Neural-network predictions for possibly hypothetical materials (not calculations)

Tl(0001) on a Na2O(110) substrate by ML-r2SCAN+rVV10 with HSE06 band edges -> n-type SBH 0.80 eV
Ga(010) on a CaZrO3(001) substrate by ML-r2SCAN+rVV10 with HSE06 band edges -> n-type SBH 1.61 eV